Surrogate-model predictions for materials that may not exist (not calculations).

Formula & Theory & Remark & VBO (film − the substrate) [eV] \\
\hline
Fm-3m Na2O(111)/Fd-3m Si(110) stack, coincidence cell 3 & ML-r2SCAN+rVV10 with HSE06 band edges & - & -0.53 \\
Ia-3d Y3Al5O12(110)/P4mm BaTiO3(100) stack, coincidence cell 4 & ML-r2SCAN+rVV10 with HSE06 band edges & - & -0.50 \\
Cmc21 Rb2Se3(010)/P-43m Cu3TaS4(100) stack, coincidence cell 2 & ML-r2SCAN+rVV10 with HSE06 band edges & - & 0.79 \\
F-43m LiZnN(110)/R-3m RbHoO2(10-14) stack & ML-r2SCAN+rVV10 with HSE06 band edges & 4f levels left out & 2.33 \\
R-3m GaGeTe(0001)/I-42d SiO2(110) stack & ML-r2SCAN+rVV10 with HSE06 band edges & - & 4.38 \\
I-42m Cu2ZnSiTe4(110)/I-4 Cu2ZnSnS4(001) stack & ML-r2SCAN+rVV10 with HSE06 band edges & - & 0.34 \\
F-43m TiPtGe(110)/P31c Si3N4(10-10) stack & ML-r2SCAN+rVV10 with HSE06 band edges & - & 1.75 \\
Fm-3m MgO(100) on Cm InGa3N4(010) [wurtzite (11-20)] & ML-r2SCAN+rVV10 with HSE06 band edges & - & -1.61 \\
F-43m InP(100) on F-43m SiC(110), fit 2 & ML-r2SCAN+rVV10 with HSE06 band edges & - & 0.79 \\
Cmc21 Si2N2O(110) on Fd-3m Ge(100) & ML-r2SCAN+rVV10 with HSE06 band edges & - & -2.76 \\
Fm-3m CaF2(110)/C2/c LuNbO4(010) stack & ML-r2SCAN+rVV10 with HSE06 band edges & - & -1.80 \\
R-3m Sr3V2O8(0001)/I-42m Cu2CdSnTe4(101) stack & ML-r2SCAN+rVV10 with HSE06 band edges & - & -2.37 \\
P-4m2 AlInP2(001) [zincblende (100)]/P-4m2 InGaSb2(100) [zincblende (110)] stack & ML-r2SCAN+rVV10 with HSE06 band edges & - & -0.89 \\
Pna21 ZnSiN2(010)/P63mc InN(11-20) stack & ML-r2SCAN+rVV10 with HSE06 band edges & - & -0.75 \\
Fm-3m SrSe(100)/R-3 MgPdF6(01-12) stack & ML-r2SCAN+rVV10 with HSE06 band edges & - & 3.40 \\
Cccm SrGa2Te4(010)/Fd-3m Ge(100) stack & ML-r2SCAN+rVV10 with HSE06 band edges & - & -1.09 \\